Machine-learning estimates, not calculations

the strontium tungstate (101)/calcium tungstate (101) interface was studied in ML-predicted r²SCAN+rVV10, where its W_sep equals 1.35 J/m2.
Within ML-predicted r²SCAN+rVV10, the Cu3Au(100)/strontium tungstate (001) interface (remark: this method failed a lab check: work of separation) is found to have a W_sep of 0.86 J/m2.
Within ML-predicted r²SCAN+rVV10, the sodium(111)/titanium monoboride (001) interface is found to have a W_sep of 1.43 J/m2.
P-6m2 MoC(11-20) on Pmc21 AlInN2(010) [wurtzite (10-10)] was studied in ML-predicted r²SCAN+rVV10 (remark: this method failed a lab check: work of separation), where its W_sep equals 2.21 J/m2.
Pnma Cr3C(011) on P63/mmc Ti2AlN(0001) was studied in ML-predicted r²SCAN+rVV10, where its W_sep equals 5.45 J/m2.
the interface between cobalt(0001) and palladium monosilicide (011) was studied in ML-predicted r²SCAN+rVV10 (remark: this method has passed no lab check, and failed one on pairs that react), where its W_sep equals 3.3 J/m2.
Within ML-predicted r²SCAN+rVV10, Cu(001) on KCl(001) (rock salt structure) (remark: this method failed a lab check: a work of adhesion's change between two substrates) is found to have a W_sep of 0.4 J/m2.
Within ML-predicted r²SCAN+rVV10, the LuIr2(110)/tantalum(110) interface is found to have a W_sep of 5.28 J/m2.
Within ML-predicted r²SCAN+rVV10, Cmcm HfGe2(021) on Fm-3m ZrN(100) is found to have a W_sep of 1.73 J/m2.
the arsenic trisulfide (010)/ruthenium monosilicide (110) interface was studied in ML-predicted r²SCAN+rVV10, where its W_sep equals 1.17 J/m2.
the BaMoO3(100)/thorium monoselenide (100) interface was studied in ML-predicted r²SCAN+rVV10, where its W_sep equals 3.35 J/m2.
Within ML-predicted r²SCAN+rVV10, the LaRh2(110)/copper niobium selenide (100) interface (remark: this method failed a lab check: work of separation) is found to have a W_sep of 1.79 J/m2.
Within ML-predicted r²SCAN+rVV10, the interface between osmium(0001) and sodium oxide (111) (remark: this method failed a lab check: a work of adhesion's change between two substrates) is found to have a W_sep of 0.75 J/m2.
Within ML-predicted r²SCAN+rVV10, the HfIr3(111)/ThRh3(111) interface is found to have a W_sep of 4.98 J/m2.
the ScNi2(100)/hexagonal yttrium disilicide (11-20) interface was studied in ML-predicted r²SCAN+rVV10, where its W_sep equals 2.94 J/m2.
the titanium disilicide (001) (Fddd)/niobium pentoxide (100) interface was studied in ML-predicted r²SCAN+rVV10 (remark: this method failed a lab check: work of separation), where its W_sep equals 1.64 J/m2.